# Learned estimates of DFT results for known or invented materials (not calculations)

Calculations on the (201) face of Rb16MgHg7F32 (rubidium magnesium mercury fluoride) (Pmmm) with ML-r²SCAN yield a surface energy of 0.25 J/m2. Calculations on Ba2YTaO6 (C2/m) with ML-r²SCAN yield a static dielectric constant of 35.6. With ML-r²SCAN, we obtain for LaAg2Si2 (lanthanum silver silicide) (P4/nmm) a formation energy of -0.39 eV/atom. With ML-r²SCAN, we obtain for Tb3ONSe2 (C2/m) a static dielectric constant of 15.6. Calculations on In20Sn3Ge2Te20 (Pm) (temperature: 300) with ML-r2SCAN+rVV10 yield a mean lattice thermal conductivity with one isotope of each element at 300 K by the Boltzmann equation in r2SCAN of 1.24 W/(m K). With ML-r²SCAN, we obtain for the (100) face of Ta-W compound TaW5 (Cmmm) a surface energy of 3.44 J/m2. Calculations on Ag2CdGeSSe3 (Cm) with ML-r2SCANh (remark: without LO-TO splitting) yield a highest zone-center phonon of 346 cm-1. With ML-r²SCAN, we obtain for a neutral Y vacancy defect in Y-Fe compound Y6Fe23 (Fm-3m) (Y-rich chemical potentials) a formation energy of 3.12 eV. Calculations on a CaTiO3 (100)/MgV2O6 (001) junction, fit 2 with ML-r2SCAN+rVV10 (remark: this method failed a lab check) yield a work of separation of 1.10 J/m². With ML-r2SCAN+rVV10, we obtain for the Pb (111)/LiYF4 (112) interface (remark: this method failed a lab check) a work of separation of 0.26 J/m². Calculations on the (001) surface of Y2O4 (P21/c) with ML-r2SCAN+rVV10 yield an ionization potential of 5.59 eV. Calculations on the (103) face of Al8Si (aluminum silicide) (I4/mmm) with ML-r²SCAN yield a work function of 4.15 eV. With ML-r2SCAN and r2SCAN+rVV10, we obtain for Cs6Al3Ga6Te14Se (P21) an electronic permittivity of 5.68. Calculations on the (010) face of BaMg2F6 (barium magnesium fluoride) (Pnma) with ML-r²SCAN yield a surface energy of 0.65 J/m2. Calculations on monolayer phosphorene on Mo(110) with ML-r2SCAN+rVV10 with HSE06 band edges (remark: this method failed a lab check) yield an electron barrier of 0.61 eV. Calculations on Pr2Ni2O7 (praseodymium nickel oxide) (Fd-3m) with ML-r²SCAN yield a formation energy of -2.05 eV/atom. Calculations on Zr3TiGa6Fe12W7 (R-3m) with ML-r²SCAN yield a formation energy of -0.11 eV/atom. With ML-r²SCAN, we obtain for amorphous Al2O3 with a crystalline Zr3WN4 overlayer (remark: a learned potential made the glass) a unrelaxed work of separation of 1.18 J/m². Calculations on the (101) face of Ba2ScFe3O8 (barium scandium iron oxide) (P4/mmm) (from the bulk band edges) with ML-HSE06 yield an ionization potential of 4.64 eV. With ML-r2SCAN, with HSE06's ε∞, we obtain for C11H18O4 (P-1) a static dielectric constant of 3.62. Calculations on non-crystalline aluminum calcium zirconium oxide (Al0.46Ca0.38Zr0.16O1.39) with ML-r2SCAN+rVV10 (remark: a learned potential made the glass) yield a formation energy of -3.34 eV/atom. With ML-r2SCAN+rVV10, we obtain for ZrZn2Sb3I5 (P2) a bulk modulus of 16.1 GPa. Calculations on the V-Co-Ir compound VCo2Ir (P4/mmm) with ML-HSE06 yield a predicted band gap of 0.00 eV. Calculations on Sn vacancy in CaZnSn2As4 (I-4) (in the growth that favours it most) with ML-r2SCAN with HSE06 band edges (remark: further charges may be stable) yield a formation energy with Fermi level in mid gap of 1.41 eV.